crystal; functional; remark; hole barrier from the first layer into the second [eV]
interface of CaxPb1−xTiO3 (x = 0.5) with CaHfO3, coherently strained to (001)-oriented KTaO3; an ML model of a dielectric-dependent hybrid+SOC; this method failed a lab check; 1.64
interface of KNbO3 with LaGaxSc1−xO3 (x = 0.75), coherently strained to (001)-oriented SrTiO3; an ML model of a dielectric-dependent hybrid+SOC; this method failed a lab check; 0.03
interface of AgNbO3 with LaAlxIn1−xO3 (x = 0.5), coherently strained to (001)-oriented PbSnO3; an ML model of a dielectric-dependent hybrid+SOC; this method failed a lab check; 0.95
interface of KNbO3 with SrZrxTi1−xO3 (x = 0.5), coherently strained to (001)-oriented KTaO3; an ML model of a dielectric-dependent hybrid+SOC; this method failed a lab check; 0.23